# A fitted model's guesses (not simulated directly)

When the point defect Vac_Fe× in ScMo₃Fe₂ in P6/mmm (μ_Fe at the Fe-rich limit) is calculated with ML-DFT-r2SCAN, the formation energy without structural relaxation is 2.05 eV.

When V₄InSi in I422 is calculated with ML-DFT-r2SCAN, the elastic constant C12 is 76 GPa.